Estimates, from a fitted model

# ML-estimated energy gap [electron-volts]; ML-estimated isotropic shear modulus [GPa]; ML-estimated ΔH_f [eV per atom]; ML-estimated thermal conductivity k [W/(m K)]; ML-estimated static dielectric constant ε(0)
Ni0.9Pd0.1P2 0.55 80 -0.45 11 20.6
CoSbO3 2.4 61 -1.5 4.7 14.6
S15Sb2Sm8 2.1 33.1 -1.9 0.8 22.6
BeSiSb2 1.2 42.5 -0.01 38 12.3
Hg3AsS3.88O0.12Cl 2.4 15.0 -0.34 0.41 20.3
Na5Lu0.05Gd0.95Mo4O16 3.5 25.1 -2.3 1.8 8.2
Hg0.95Be0.05Cr2S4 (No. 227) 1.3 31.4 -0.77 2.4 14.1
CuSn(SeNa)6 1.8 12.5 -1.0 0.68 9.9
BaZrS2.35Se0.65 1.6 32.6 -2.1 1.2 62
Cs3Cu2Bi5Se10 0.55 16.5 -0.60 0.42 35.2
EuY7O12 4.3 66 -3.9 5.4 13.9
Ba0.598Sr0.006Eu0.387Ti1.01O2.97 2.3 89 -3.5 2.2 179
BAgS2 3.4 22.8 -0.36 1.5 8.3
KTa3(SO6)2 4.0 37.4 -2.4 2.6 26.7
Lu2CeSrO6 (P21/c) 3.5 70 -3.7 2.6 20.1
Na0.25Li4.75GaSe4 3.1 18.9 -1.3 2.0 9.0
Ba0.18Sr2.82BiS3F3 1.9 30.0 -2.7 1.1 21.2
AlS2Au 2.9 27.7 -0.8 3.5 9.7
SrZnSiS4 4.1 23.9 -1.4 1.4 9.0
ScNb2PO5 1.3 71 -2.8 2.9 28.7
Ga2Sn3F12 4.7 17.0 -2.6 1.3 14.5
MgAg2GeS4 2.7 17.3 -0.66 0.66 7.9
AgHgSb4Se4S6 1.3 13.7 -0.20 0.62 42.8
NaDyZnSe3 2.4 20.1 -1.5 1.3 12.9